Rough figures, taken from calculations and perturbed at random.

In the approximate HSE06 hybrid DFT description of N on Te's site next to a vacancy of Zn in ZnTe (F-43m) (remark: N_Te–v_Zn can rearrange into a lower defect), the transition level above valence band (0/-1) is about 0.2 eV.
For the valence offset (film less substrate) for I4/mmm BaO2(001) on I-42m Cu2CdSnS4(001), the approximate r²SCAN+rVV10 with HSE06 band edges value is -1.33 eV.
For the transition level above valence band (-1/-2) of a pair made of a Sr substitutional on Hf and an O vacancy in HZO (HfZrO4) (Pc, no. 7, ordered alloy), approximate r2SCAN meta-GGA yields 3.9 eV.
Estimated top of the highest hop in which the guest moves for diffusion of Ti-site Ge via Ti vacancies in anatase titanium dioxide (4- charge state) (remark: The r2SCAN search in 96 sites also met a path whose top is at only about 2.0 eV) (approximate r2SCAN meta-GGA): about 2.19 eV.
